* AlZn gate on Al2O3, interfacial oxygen 4.5 nm⁻²: ML-DFT (r2SCAN) (remark: a learned potential made the glass; this method failed a lab check) Φm,eff 3.83 eV
* crystalline Rh3Ti gate on Al2O3: ML-DFT (r2SCAN) (remark: a learned potential made the glass; this method failed a lab check) Φm,eff 4.68 eV
* AgAl gate on HfO2, interfacial oxygen 4.5 nm⁻²: ML-DFT (r2SCAN) (remark: a learned potential made the glass; this method failed a lab check) Φm,eff 3.77 eV
* Bi3Mn gate on Al2O3, interfacial oxygen 7 nm⁻²: ML-DFT (r2SCAN) (remark: a learned potential made the glass; this method failed a lab check) Φm,eff 5.18 eV
* Hf3Al gate on ZrO2, interfacial oxygen 7 nm⁻²: ML-DFT (r2SCAN) (remark: a learned potential made the glass; this method failed a lab check) Φm,eff 3.59 eV
* largely disordered Be3W on amorphous Al2O3: ML-DFT (r2SCAN) (remark: a learned potential made the glass; this method failed a lab check) Φm,eff 4.03 eV
* Ru3Tl gate on SiO2: ML-DFT (r2SCAN) (remark: a learned potential made the glass; this method failed a lab check) Φm,eff 4.05 eV
* Sn3Ni gate on ZrO2, interfacial oxygen 2 nm⁻²: ML-DFT (r2SCAN) (remark: a learned potential made the glass; this method failed a lab check) Φm,eff 4.51 eV
* Ag3Hf on amorphous HfO2: ML-DFT (r2SCAN) (remark: a learned potential made the glass; this method failed a lab check) Φm,eff 3.71 eV
* crystalline Sr on amorphous Al2O3 with 4.5 O/nm² between them: ML-DFT (r2SCAN) (remark: a learned potential made the glass; this method failed a lab check) Φm,eff 3.13 eV
* Au3Cr gate on Al2O3: ML-DFT (r2SCAN) (remark: a learned potential made the glass; this method failed a lab check) Φm,eff 4.65 eV
* Ir3Ti gate on SiO2: ML-DFT (r2SCAN) (remark: a learned potential made the glass; this method failed a lab check) Φm,eff 4.51 eV